Machine-learning estimates for real and hypothetical materials (not simulated directly)

When the V_O^0 defect in TiRe2O6 (P-31m) (O-rich growth conditions) is calculated with ML-DFT (r2SCAN), the E_form is 4.80 eV.
When the (110) surface of Ti2MnFeGe3 (I4mm) is calculated with ML-DFT (r2SCAN), the work function Φ is 4.47 eV.